Q: What does ML-r2SCAN give for AuAgZn12 (P-1)?
A: The stiffness coefficient c33 is 132 GPa.

Task: estimate the ML-r2SCAN result for PFePtGa (F-43m).
Answer: largest sphere-integrated spin magnetisation 2.1 μ_B

Task: estimate the ML-r²SCAN + SOC result for Sr4As2Se (Cm).
Answer: r2SCAN Eg w/ SOC 1.4 eV

Q: What does ML-r2SCAN give for CuPbP2O7 (P21/c)?
A: The effective longitudinal optical phonon frequency is 44 meV.